Values estimated by a neural network for possibly hypothetical materials (not simulated directly)

| crystal | symmetry | functional | estimated bandgap energy [eV] |
|---|---|---|---|
| Mg<sub>2</sub>O<sub>3</sub>F | #38 | ML-HSE06 | 4.60 |
| KRb4Bi2P2Au7 | P-1, triclinic | ML-HSE06 | 1.13 |
| Ca<sub>6</sub>AuZn<sub>5</sub> | #65 | ML-HSE06 | 0.00 |
| Sr2Sn2N | P21/m | ML-HSE06 | 0.00 |
| Sc<sub>6</sub>InSb<sub>5</sub>Te<sub>8</sub> | #63 | ML-HSE06 | 0.00 |
| VIr<sub>2</sub>O<sub>6</sub> | #150 | ML-HSE06 | 0.11 |
| RbInP | #12 | ML-HSE06 | 1.20 |
| Cs2CBr4Cl2 | I4/mmm | ML-HSE06 | 3.45 |
| SnGe<sub>2</sub>PtS<sub>5</sub> | #187 | ML-DD-r2SCANH with spin-orbit coupling | 0.98 |
| LiYTi4Se8 | Amm2 | ML-HSE06 | 0.85 |
| K<sub>3</sub>La(PO<sub>4</sub>)<sub>2</sub> | #156 | ML-HSE06 | 6.55 |
| Ni2P2O7 | Pn-3 | ML-GW (G0W0@r2SCAN) | 5.45 |
| Cs<sub>2</sub>VBr<sub>4</sub>Cl<sub>2</sub> | #139 | ML-HSE06 | 1.85 |
| K<sub>2</sub>MgGeO<sub>4</sub> | #29 | ML-HSE06 | 5.44 |
| Ca<sub>2</sub>ZnSi<sub>2</sub>O<sub>7</sub> | #4 | ML-HSE06 | 5.80 |
| AlIrSe<sub>3</sub> | #160 | ML-GW (G0W0@r2SCAN) | 1.81 |
| Ag<sub>2</sub>TeSe<sub>4</sub> | #2 | ML-HSE06 | 0.04 |
| KSrCeSbO<sub>6</sub> | #216 | ML-HSE06 | 4.01 |
| Ba5Mn3O12Br | P63/m | ML-HSE06 | 3.56 |
| Cs<sub>2</sub>NaAs<sub>7</sub> | #14 | ML-HSE06 | 2.03 |
| Ca<sub>3</sub>IrO<sub>5</sub> | #12 | ML-G0W0 with spin-orbit coupling | 1.33 |
| RbRhSe2 | P4/mbm | ML-HSE06 | 1.47 |
| Zr<sub>7</sub>Al<sub>7</sub>Sb<sub>2</sub>Te<sub>10</sub> | #156 | ML-HSE06 | 0.00 |
| CsSrLi2Zn2Sb3 | P1 | ML-G0W0 with spin-orbit coupling | 1.03 |